1. monoclinic Al9CuOsPd (space group P2/m, No. 10): ML-r2SCAN universal elastic anisotropy (A_U) 0.61
2. tetragonal Ba2ReO5(OH) (space group P4/m, No. 83): ML-r2SCAN shifted to the HSE06 gap estimated optical absorption onset relative to E_g 0.261 eV
3. monoclinic Ca2GeP2 (space group C2/m, No. 12): ML-r2SCAN mean imaginary part of the interband dielectric function from 800 to 2500 nm 5.3
4. CrPSe2S2 (space group C2/m): ML-r2SCAN+rVV10 and HSE06 intensity of the strongest IR band 492 km/mol